crystal & space group & case & theory & remark & result \\
\hline
a-Sc0.7Si0.3O1.65/single-layer MoSe2 stack & - & - & ML-r²SCAN with hybrid band edges & a learned potential made the glass; this method failed a lab check & electron barrier height 2.28 eV \\
Gd/4H-SiC (000-1) & - & - & ML-r²SCAN with HSE06 band edges & this method failed a lab check; 4f levels left out & Schottky barrier height for electrons 2.27 eV \\
Cs2YScSn2S6 & P2/m, no. 10 & - & ML-r²SCAN+rVV10 & - & hole effective mass 0.55 m_e \\
KTl2SbBr6 & R3, no. 146 & (0001)-oriented surface & ML-r²SCAN & - & surface formation energy 0.07 J/m^2 \\